Calculated results with some random noise added

## wurtzite gallium(III) nitride (space group No. 186), complex of As on the N site and Mn on the Ga site
approximate DFT-HSE06 results
E_b for As_N^{0} + Mn_Ga^{-1} ⇌ (As_N–Mn_Ga)^{-1} (> 0 is attractive): 0.17 eV

## theta-aluminium oxide (space group No. 12), complex of Ga on the Al site and a H interstitial
approximate DFT-HSE06 results
E_b for Ga_Al^{0} + H_i^{+1} ⇌ (Ga_Al–H_i)^{+1} (> 0 is attractive): -0.24 eV